# Learned estimates of DFT results for known or invented materials (not calculations)

ML-r²SCAN run on tetragonal CuSeU (I4/mmm) finished: ω_p,max = 2.35 eV
ML-r²SCAN run on orthorhombic BaGa4MgPd2 (Amm2) finished: ω_p,max = 4.93 eV